Estimated by a model fitted to DFT

Crystal, Space group, System, Method, "Binding energy of the complex (Fermi energy at the conduction band edge, isolated defects minus complex) [eV]"
α-quartz silicon(IV) oxide, P3_221, Y_Si–S_O, ML-DFT-HSE06, 0.52